The ML-estimated total thermal conductivity of BiLiOS is of order 1.68 W/(m K).
Table 1. Selected properties of OSSn. ML-estimated thermal conductivity: 3.99 W m⁻¹ K⁻¹
The ML-estimated coefficient of thermal conductivity of Cs2Ca3HgBr6Cl4 is generally given as 0.223 W m⁻¹ K⁻¹.
Update: ErPbPd ML-estimated thermal conductivity is 0.092 W/(cm K).
Input parameters for ZnCa2Sb2: ML-estimated thermal conductivity = 1.40 W/mK
The ML-estimated total thermal conductivity of CoTaTb equals 0.042 W/(cm K).
ML-estimated room-temperature thermal conductivity [BeCe3GeP5] = 3.90 W/(m K)
Parameter used for Y0.1Zr0.9O1.926 — ML-estimated thermal conductivity λ: 5.4 W/(m K)